Predictions of a model fitted to DFT for known or invented materials (not first-principles results)

Formula	Space group	Functional	Remark	Result
orthorhombic C₈H₂₀BKO₄	No. 18	ML-r2SCAN+rVV10	-	predicted derivative of the smallest direct gap with respect to ln V -2.8 eV
melt-quenched amorphous zirconium hafnium silicon oxynitride (Hf/(Zr+Hf+Si) = 0.3, Si/(Zr+Hf+Si) = 0.1, N/(N+O) = 0.38)	-	ML-r2SCAN with HSE06's shift	a learned potential made the glass; this method failed a lab check	RI at 633 nm 2.41
orthorhombic Sc₂Ag₅Ti	No. 38	ML-DFT (r2SCAN)	-	interconnect figure of merit ρλ 25 ×10⁻¹⁶ Ω m²
tetragonal TaSi₃Mo	No. 123	ML-DFT (r2SCAN)	-	ε2 at 2 eV excluding the intraband (Drude) term 18